Machine-learning estimates, not calculations

the rhodium(111)/anti-rutile-structured dititanium nitride (101) interface was studied in ML-estimated r2SCAN+rVV10 (remark: this method has passed no lab check, and failed one on pairs that react), where its work of separation equals 4.39 J/m².
NdHg(110) deposited on zirconium monogermanide (001) was studied in ML-estimated r2SCAN+rVV10, where its work of separation equals 1.94 J/m².
copper indium telluride (001) deposited on gallium selenide (0001) [P63/mmc] was studied in ML-estimated r2SCAN+rVV10, where its work of separation equals 0.18 J/m².
VRh3(111) deposited on TiIr3(111) was studied in ML-estimated r2SCAN+rVV10, where its work of separation equals 6.04 J/m².
iridium oxide (101) deposited on rubidium calcium fluoride (100) was studied in ML-estimated r2SCAN+rVV10 (remark: this method failed a lab check: work of separation), where its work of separation equals 1.2 J/m².
tellurium dioxide (101) deposited on cubic strontium zirconate (100) was studied in ML-estimated r2SCAN+rVV10, where its work of separation equals 1.28 J/m².
Within ML-estimated r2SCAN+rVV10, P4/mmm TiAlN2(110) [rock salt (100)] on F-43m InAs(100) (remark: this method failed a lab check: work of separation) is found to have a work of separation of 1.3 J/m².
ruthenium diboride (001) deposited on palladium silicide (11-21) was studied in ML-estimated r2SCAN+rVV10, where its work of separation equals 3.52 J/m².